Properties predicted by machine learning for known or invented materials (not first-principles results).

TiCu4Se4 (No. 121); ML-r2SCAN+rVV10; universal anisotropy index 0.17
Ga5In2La4 (No. 10); ML-DFT-r2SCAN; universal anisotropy index 0.7
GaCa5 (No. 12); ML-DFT-r2SCAN; universal anisotropy index 1.0
Rh4Pt4La3 (No. 71); ML-DFT-r2SCAN; universal anisotropy index 0.4
Au14Ag9Mg7Ba8 (No. 164); ML-DFT-r2SCAN; universal anisotropy index 0.4
V2Y5Si2B6 (No. 166); ML-DFT-r2SCAN; universal anisotropy index 0.4
Zn3Ni2Y (No. 63); ML-DFT-r2SCAN; universal anisotropy index 0.8
Ga2Mo4CN (No. 164); ML-DFT-r2SCAN; universal anisotropy index 0.4
AgMgSb (Aem2); ML-DFT-r2SCAN; universal anisotropy index 0.8
MnTiTa4O12 (C2); ML-r2SCAN+U; universal anisotropy index 0.5
Sn3AuSr3Ge2 (No. 189); ML-DFT-r2SCAN; universal anisotropy index 5
Ga4Ti3 (No. 10); ML-DFT-r2SCAN; universal anisotropy index 0.4
Cu5Fe4 (No. 139); ML-DFT-r2SCAN; universal anisotropy index 2.7
Nb7DyO19 (No. 188); ML-DFT-r2SCAN; universal anisotropy index 4
Ca4Te6O19 (No. 197); ML-DFT-r2SCAN; universal anisotropy index 1.9
MnMo2V3 (No. 65); ML-DFT-r2SCAN; universal anisotropy index 0.5